Estimates for ideal, clean interfaces

{"compound": "tetragonal CuGaSe₂(110)/orthorhombic Bi₂S₃(100) interface", "method": "ML-r2SCAN+rVV10", "ideal work of separation (W_sep) [J/m²]": 0.39}
{"compound": "orthorhombic Co₂Si(101)/rhombohedral Bi₂Te₂S(0001) interface", "method": "ML-r2SCAN+rVV10", "remark": "this method failed a lab check: work of separation", "ideal work of separation (W_sep) [J/m²]": 1.43}
{"compound": "Pnnm CrB4(001) on P-3m1 MgI2(0001)", "method": "ML-r2SCAN+rVV10", "remark": "this method failed a lab check: work of separation", "ideal work of separation (W_sep) [J/m²]": 0.43}
{"compound": "orthorhombic LaYO₃(100)/orthorhombic CaZrO₃(010) interface", "method": "ML-r2SCAN+rVV10", "ideal work of separation (W_sep) [J/m²]": 1.51}
{"compound": "cubic HfC(100)/tetragonal MnF₂(100) interface", "method": "ML-r2SCAN+rVV10", "remark": "this method failed a lab check: work of separation", "ideal work of separation (W_sep) [J/m²]": 1.34}
{"compound": "hexagonal PdTe(0001)/hexagonal BeO(112̄0) interface", "method": "ML-r2SCAN+rVV10", "remark": "this method failed a lab check: work of separation", "ideal work of separation (W_sep) [J/m²]": 0.37}
{"compound": "Fm-3m HgPo(110) on P42/mnm GeO2(110)", "method": "ML-r2SCAN+rVV10", "remark": "this method failed a lab check: work of separation", "ideal work of separation (W_sep) [J/m²]": 0.72}
{"compound": "cubic MgAg(100)/trigonal BaMg₂P₂(0001) interface", "method": "ML-r2SCAN+rVV10", "remark": "this method failed a lab check: work of separation", "ideal work of separation (W_sep) [J/m²]": 1.19}